This document contains no calculations or measurements, only machine-learned estimates of what each named method would give. Some random noise has been added.

Density functional theory with ML-DFT-r2SCAN puts the segregation energy (best interface site versus semiconductor bulk, negative values favour pile-up) for an interstitial Ti atom at the interface that Si(110) forms with HfGe (remark: an idealized interface) at about -2.2 eV.
For Ta2C(01-11) covered first with 4.8 atoms/nm² of Mn and then with Ce(001) (remark: this method has passed no lab check, and failed one on pairs that react), the interfacial work of separation at the ML-r2SCAN+rVV10 level of theory is about 3.5 J m⁻².
We report the ML-DFT-HSE06 binding energy of the complex for neutral defects (positive if bound) for the silver–silicon complex (Ag(Y)–Si(O)) in cubic yttrium oxide (Ia-3, cubic) as 4.1 eV.
The ML-DFT-r2SCAN functional places the segregation energy (minimum dopant energy over interface sites minus its energy within the semiconductor) for a single Hf interstitial at the plane of contact between NbGe2 and Si(100) (remark: an idealized interface) at -3.00 eV.
We consider a vacancy of Ge next to vanadium on Ge's site in zinc-blende SiGe (F-43m, an ordered alloy), for which the ML-DFT-HSE06 binding energy (positive if they attract) (between neutral defects) is 2.5 eV.
ML-r2SCAN+rVV10 interfacial work of separation for the interface between Ag(111) and Ca-ended CaSnO3(010) containing C at 0.15 monolayer coverage (remark: this method failed a lab check: a work of adhesion's change between two substrates): about 1.0 J m⁻².
